All values below are estimates from a machine-learned model of what the named method would give, not calculations or measurements. Some random noise has been added.

For the relaxed work of separation (impurity left on the energetically preferred surface) of Tl (0001) in contact with B-terminated W₂B (001) across an interface containing 9.7e14 atoms/cm² of Cl (remark: this method has passed no lab check, and failed one on pairs that react), estimated r²SCAN+rVV10 yields 0.6 J/m2.
Estimated HSE06 puts the interstitial binding energy (relative to the existing neutral cluster and a distant neutral interstitial, positive if bound) for the Mo interstitial trapped by a dopant-vacancy complex of composition C2V in Ge at 4.5 eV.
For the pair binding energy (neutral defects, positive if bound) for the B$_{\mathrm{Ge}}$–Mo$_{\mathrm{Ge}}$ pair in diamond-cubic Ge, the estimated HSE06 value is 0.4 eV.
For reference, the estimated r2SCAN relaxed separation work for La (111) deposited over O at an areal density of 9.7 nm^-2 on B-terminated Ta₂B (001) (remark: not checked against measurements) is 0.6 J/m2.
With the estimated r2SCAN functional, the bulk-to-interface transfer energy (dopant energy at the best interface site minus that in the semiconductor) for an interface between YGa and Si (111) containing an extra Ta atom between lattice sites (remark: an idealized interface) works out to -2.9 eV.
The entry for the Cu (111)/BaO-terminated BaZrO₃ (001) interface with 1.9 atoms/nm² of Al (remark: this method failed a lab check: a work of adhesion's change between two substrates) records the estimated r²SCAN+rVV10 relaxed separation energy per unit area as 1.1 J/m2.
Based on estimated HSE06, the binding energy (positive if they attract) (between neutral defects) for Ge on a lattice site adjacent to Pd at an interstitial site in Si-I is estimated at 0.03 eV.
The estimated HSE06 value of the Eb for neutral pair from neutral constituents (energy cost of separating the pair) for N on O's site next to interstitial W in ceria (CeO2) (Fm-3m) is 2.3 eV.
[estimated r2SCAN] The relaxed work of separation (impurity left on the energetically preferred surface) for a film of Re (0001) on YVO₄ (100) with 7.9 B atoms per square nanometre at the interface (remark: not checked against measurements) is 0.8 J/m2.
For the interface segregation energy (lowest-energy interface site minus semiconductor bulk site) for interstitial Pd at the interface of Mo₃Ge on Si (110) (remark: an idealized interface), the estimated r2SCAN value is -1.9 eV.
The estimated r²SCAN+rVV10 relaxed adhesion energy (work per area to split the interface, minimized over which surface keeps the impurity) for Ag (001) in contact with polar orthorhombic hafnia-structured ZrO₂ (100) across an interface containing S at a dose of 1.4e15 cm^-2 (remark: this method failed a lab check: a work of adhesion's change between two substrates) is 0.62 J/m2.
For the pair binding energy for one Co atom in place of a host W atom as a nearest neighbour of the Sb-on-S substitution in ML WS₂ (remark: all defects neutral), the estimated HSE06 value is 1.69 eV.
Estimated HSE06 | a complex of germanium incorporated on the zinc sublattice and a zinc vacancy defect in zinc-blende ZnS (F4̄3m) | binding energy of the complex (neutral pair from neutral constituents, > 0 is attractive) | 5.0 eV
For the Pd (111)/α-cristobalite-structured SiO₂ (101) junction incorporating N impurities at 2.4e14 cm⁻² (remark: this method failed a lab check: a work of adhesion's change between two substrates), the work of separation after relaxation at the estimated r²SCAN+rVV10 level of theory is about 0.5 J/m2.
Going by estimated r2SCAN, the segregation energy (final minus initial energy as the dopant leaves the semiconductor interior for the best interface site) for C substituting for Si sitting between the a-Ga₀.₉Al₀.₁O₁.₅ film and the Si (001) surface (remark: an idealized interface; a learned potential made the glass) should be -1.0 eV.
